monoclinic AgLiTiTe3 (space group #11) | ML-hybrid DFT (HSE06) | estimated band gap 0.37 eV
59ZrO2·31SiO2·10TiO2 glass | ML-r²SCAN+rVV10 (remark: a learned potential made the glass) | density 4.30 g/cm³
AlGaN2(000-1) contacted by WIr | ML-DFT (r2SCAN) | interface energy 2.37 J/m²
hexagonal Y3Pd2P3 (space group #189), (0001) slab | ML-DFT (r2SCAN) | surface energy 1.33 J/m²